Machine-learning estimates, not calculations

crystal & system & theory & fixed-charge binding energy (q = -1) [eV] \\
\hline
m-HfO2 & Be_Hf-Fe_Hf complex & ML-estimated HSE06 & 0.74 \\